ML-DFT-r2SCAN predicts that Sc8Se9S3 (P42/mnm) (remark: without LO-TO splitting) has a top zone-centre optical mode of 348 cm^-1.
ML-r²SCAN+rVV10 predicts that K<sub>3</sub>Ag<sub>3</sub>P<sub>2</sub> (#166) (remark: without LO-TO splitting) has a top zone-centre optical mode of 318 cm^-1.
ML-r²SCAN+U gives NaCaZn2(HAsO4)2(AsO4) (C2/c) (remark: without LO-TO splitting) a top zone-centre optical mode of 2976 cm^-1.
ML-r²SCAN+rVV10 gives Li<sub>4</sub>Zr<sub>3</sub>S<sub>8</sub> (#213) (remark: without LO-TO splitting) a top zone-centre optical mode of 401 cm^-1.
ML-HSEsol gives C<sub>20</sub>H<sub>22</sub>Br<sub>2</sub>N<sub>2</sub>O<sub>2</sub> (#2) (remark: without LO-TO splitting) a top zone-centre optical mode of 3258 cm^-1.
ML-r²SCAN+rVV10 predicts that KY<sub>3</sub>S<sub>5</sub> (#14) (remark: without LO-TO splitting) has a top zone-centre optical mode of 350 cm^-1.
ML-DFT-r2SCAN gives Sr<sub>3</sub>La<sub>3</sub>Zn<sub>3</sub>In<sub>3</sub>Bi<sub>2</sub>Ru (#99) (remark: without LO-TO splitting) a top zone-centre optical mode of 189 cm^-1.
ML-DFT-r2SCAN gives Li<sub>3</sub>La<sub>2</sub>(BO<sub>3</sub>)<sub>3</sub> (#38) (remark: without LO-TO splitting) a top zone-centre optical mode of 1319 cm^-1.